Estimates for ideal, clean interfaces

- LaSb(100)/ZnF2(100) stack: ML-predicted r²SCAN+rVV10 (remark: this method failed a lab check: work of separation) work of separation 1.16 J/m²
- Zn2SnO4(001) [spinel (100)]/InGaAs2(100) [zincblende (110)] stack: ML-predicted r²SCAN+rVV10 work of separation 1.25 J/m²
- Pm-3m TaIr3(100) on Fd-3m MgIn2S4(100): ML-predicted r²SCAN+rVV10 (remark: this method failed a lab check: work of separation) work of separation 2.53 J/m²
- MnTiO3(01-12)/K2Te(111) stack: ML-predicted r²SCAN+rVV10 work of separation 0.46 J/m²
- YH2(110)/MnAl(001) stack: ML-predicted r²SCAN+rVV10 work of separation 2.18 J/m²
- YPt2(111)/CaIn2P2(0001) stack: ML-predicted r²SCAN+rVV10 (remark: this method failed a lab check: work of separation) work of separation 2.47 J/m²
- Ti(10-10)/Cs2S(001) stack: ML-predicted r²SCAN+rVV10 (remark: this method failed a lab check: work of separation) work of separation 1.16 J/m²
- TiRe(111)/MgSe(100) stack: ML-predicted r²SCAN+rVV10 (remark: this method failed a lab check: work of separation) work of separation 1.79 J/m²